However they are worded, all statements below give machine-learned estimates of the named method's results, not calculations or measurements. Some random noise has been added.

The entry for a substitutional B atom sitting between the amorphous Al2Si2O7 film and the Ge(001) surface (remark: an idealized interface; a learned potential made the glass) records the surrogate r2SCAN interfacial segregation energy as -2.8 eV.
In the surrogate r2SCAN description of the IrSi (MnP type)/Si(110) interface with the Mo interstitial (remark: an idealized interface), the bulk-to-interface segregation energy is about -1.8 eV.
Surrogate r2SCAN | Zr2Si on Si(111) with Al at a site normally held by Si at the interface (remark: an idealized interface) | segregation energy (negative when the best interface site is more stable than a site inside the semiconductor) | -1.3 eV
Question: For interstitial Ag at the plane of contact between PdSi and Ge(001) (remark: an idealized interface), what is the minimum segregation energy (interface minus semiconductor interior, at the most favourable site) in surrogate r2SCAN? Answer: -2.43 eV.
The table lists the surrogate r2SCAN segregation energy (final minus initial energy as the dopant leaves the semiconductor interior for the best interface site) for the Ti2In5/SiGe(001) interface with Mg substituting for Si (remark: an idealized interface) as -2.09 eV.
When one N atom in place of a host Si atom at the interface that Si(001) forms with amorphous Si0.7Ge0.3O2 (remark: an idealized interface; a learned potential made the glass) is treated with surrogate r2SCAN, the bulk-to-interface transfer energy (dopant energy at the best interface site minus that in the semiconductor) is about -2.6 eV.
The surrogate r2SCAN number for the segregation energy (final minus initial energy as the dopant leaves the semiconductor interior for the best interface site) of interstitial Fe placed at the amorphous Sc0.9Hf0.1O1.55-on-Si(001) interface (remark: an idealized interface; a learned potential made the glass) is 0.1 eV.
This section concerns N at an interstitial site at the buried interface of Hf3Ge2-covered Ge(110) (remark: an idealized interface), whose segregation energy per atom (most stable interface position minus a position inside the semiconductor) in surrogate r2SCAN is -4.1 eV.
The surrogate r2SCAN data give the bulk-to-interface transfer energy (dopant energy at the best interface site minus that in the semiconductor) for the Zn (hcp)/Si(001) interface with a single P atom replacing Si (remark: an idealized interface) as -1.0 eV.
What does surrogate r2SCAN give for the segregation energy per atom (most stable interface position minus a position inside the semiconductor) of the Pd interstitial at the Sb/SiGe(110) interface (remark: an idealized interface)? -1.2 eV.
For a single N interstitial sitting between the Mo3Ga film and the Si(111) surface (remark: an idealized interface), we find the surrogate r2SCAN energy of segregation (dopant at the optimal interface site minus dopant in the semiconductor) to be about -1.81 eV.
Here the best-site segregation energy for N substituting for Ge placed at the VRh3-on-Ge(001) interface (remark: an idealized interface) is given by surrogate r2SCAN as -1.8 eV.
If you need the solute segregation energy (energy with the dopant at its preferred interface site less that with it in the semiconductor) for Se on a host lattice site at the plane of contact between Ru and Ge(111) (remark: an idealized interface), surrogate r2SCAN gives -2.4 eV.
In the surrogate r2SCAN description of a single Mo interstitial sitting between the amorphous Ta0.6Si0.4O2.3 film and the Si(001) surface (remark: an idealized interface; a learned potential made the glass), the segregation energy (best interface site versus semiconductor bulk, negative values favour pile-up) is about 0.6 eV.
At the surrogate r2SCAN level, the solute segregation energy (energy with the dopant at its preferred interface site less that with it in the semiconductor) for the RhO2 (relaxed from COD 1538934)/Ge(111) interface with one Na atom in an interstitial position (remark: an idealized interface) is about -1.9 eV.
The surrogate r2SCAN functional places the best-site segregation energy for the Au interstitial located at the Si(001)/amorphous TaYO4 boundary (remark: an idealized interface; a learned potential made the glass) at -2.2 eV.
In surrogate r2SCAN, the segregation energy per atom (most stable interface position minus a position inside the semiconductor) associated with an interstitial Au atom at the plane of contact between TiSi2 and Ge(110) (remark: an idealized interface) is -2.9 eV.
